Calculated results with some random noise added

With approximate HSE06, we obtain for the Sn-on-Hf substitution directly beside substitutional Ba on the Hf site in monoclinic HfO2 (remark: the host may rearrange around Ba_Hf–Sn_Hf(+1); a lower state of Ba_Hf–Sn_Hf(+1) may be missing; the host may rearrange around Ba_Hf–Sn_Hf(0)) a transition level above valence band (+1/0) of 0.91 eV. With approximate HSE06, we obtain for the nearest-neighbour configuration of substitutional C on the Ga site and the F_N substitutional defect in wurtzite GaN [P63mc] a binding energy (positive if they attract) (between neutral defects) of 1.41 eV. With approximate HSE06, we obtain for the 1NN complex of B substituting for Si with an extra O atom between lattice sites in 4H-SiC (remark: B_Si–O_i can rearrange into a lower defect) a pair binding energy (B_Si(-1) + O_i(+1) → B_Si–O_i(0)) of 1.55 eV. Calculations on the nearest-neighbour pair of the C-on-O substitution and the C-on-Si substitution in α-quartz SiO2 [P3221] with approximate HSE06 (remark: C_O–C_Si(-2) has rearranged away from the named sites) yield a complex binding energy, C_O(-2) + C_Si(0) → C_O–C_Si(-2) of 1.74 eV. Calculations on the interstitial Ar atom in charge state 0 in Al2O3 (θ-phase) with approximate r2SCAN yield a kinetic barrier to long-range diffusion (along [0 1 0]) of 0.67 eV. With approximate HSE06, we obtain for a Si interstitial beside Au at a Si site in c-Si (remark: Au_Si–Si_i(+1) has rearranged away from the named sites) a (+1/-1) level measured from the valence band maximum of 0.73 eV.